tetragonal Cu$_{2}$FeNi intermetallic (space group #123) by ML-r²SCAN -> real part of the dielectric constant at a wavelength of 633 nm -9.1
orthorhombic CaMg$_{3}$Pt intermetallic (space group #62) by ML-r²SCAN -> real part of the dielectric constant at a wavelength of 633 nm -14.0
Tb2Zn12Ag9Pd12 (space group P4/nmm) by ML-r²SCAN -> real part of the dielectric constant at a wavelength of 633 nm -10.9
cubic Y$_{2}$Lu$_{4}$Ni$_{3}$Se$_{12}$ (yttrium lutetium nickel selenide) (space group #227) by ML-r²SCAN -> real part of the dielectric constant at a wavelength of 633 nm 6.0